These calculated values have been blurred a little, so none is exact

With approximate HSE06, we obtain for Si on Hf's site next to a vacancy of O in monoclinic HfO2 a binding energy (positive if they attract) (Si_Hf(-1) + v_O(0) → Si_Hf–v_O(-1)) of 0.89 eV.
Calculations on a nearest-neighbor pair of a V_Al vacancy and fluorine at an oxygen site in α-Al2O3 with approximate HSE06 (remark: v_Al can rearrange into a lower defect) yield a binding energy evaluated at mid-gap of 2.18 eV.
With approximate HSE06, we obtain for a single S atom replacing Si and an interstitial Cl atom on neighbouring sites in silicon a binding energy evaluated at mid-gap of 1.37 eV.